Machine-learning estimates, not calculations

crystal	symmetry	case	functional	result
sapphire (Al₂O₃)	-	Hᵢ-O_Al pair	estimated hybrid DFT (HSE06)	pairing energy (O_Al (q = 0) + Hᵢ (q = +1) → (O_Al-Hᵢ) (q = +1), energy released on pairing) 1.35 eV
anatase TiO₂	#141	Hᵢ-Sn_Ti pair	ML-hybrid DFT (HSE06)	pairing energy (Sn_Ti (q = 0) + Hᵢ (q = +1) → (Sn_Ti-Hᵢ) (q = +1), energy released on pairing) 0.01 eV
Y2O3	Ia-3	P migration by the interstitial mechanism, bixbyite, charge +5	estimated DFT (r2SCAN)	migration barrier 2.75 eV
hexagonal BN	-	Coᵢ migration, 1+ charge state	estimated DFT (r2SCAN)	migration barrier 0.26 eV